Properties predicted by machine learning for possibly hypothetical materials

[ML-PBEsol] Cr2N in I41/amd, #141, V_N^× center, N-rich: formation enthalpy = 2.09 eV